Properties predicted by machine learning for possibly hypothetical materials (not simulated directly).

According to an ML model of a dielectric-dependent hybrid with spin–orbit coupling, La0.5Bi0.5ScO3/K0.5Ag0.5NbO3 on BaZr0.75Sn0.25O3(001) (remark: this method failed a lab check) has a hole barrier from the first layer into the second of 0.13 eV.
At the ML model of a dielectric-dependent hybrid with spin–orbit coupling level, β-Al0.5Ga1.5O3/β-Al1.25Ga0.75O3 on β-Ga2O3(−201) (remark: this method failed a lab check) shows a hole barrier from the first layer into the second of 0.25 eV.